Surrogate-model predictions

2H-WSe2 in P63/mmc, interstitial C next to interstitial Ni by ML-predicted hybrid DFT (HSE06) → binding energy (positive if they attract) (C_i(-1) + Ni_i(0) → C_i–Ni_i(-1)) 0.82 eV
zinc-blende GaP in F-43m, Ba on Ga's site next to interstitial Li by ML-hybrid DFT (HSE06) → binding energy (positive if they attract) (Ba_Ga(0) + Li_i(+1) → Ba_Ga–Li_i(+1)) 0.37 eV
zinc-blende CdTe in F-43m, Ni on Cd's site next to S on Te's site by ML-hybrid DFT (HSE06) → binding energy (positive if they attract) (Ni_Cd(0) + S_Te(0) → Ni_Cd–S_Te(0)) 0.02 eV
InP in F-43m, He migration by the interstitial mechanism, zinc-blende, charge 0 by surrogate DFT (r2SCAN) → migration barrier 0.8 eV